Machine-learning estimates, not calculations

| Crystal | Method | Remark | Work of separation [J/m²] |
|---|---|---|---|
| Pm-3m Ti3InN(111) on Pm-3m Ti3AlC(110) | estimated r2SCAN+rVV10 | - | 3.69 |
| Ni₃Si(110)/Co₂FeAl(111) | estimated r2SCAN+rVV10 | - | 5.14 |
| Pnnm Pd2B(010) on Pmmn Cu3Sn(100) | estimated r2SCAN+rVV10 | - | 2.36 |
| ScPd₃(111)/ZnPdF₆(0001) | estimated r2SCAN+rVV10 | this method failed a lab check: work of separation | 3.97 |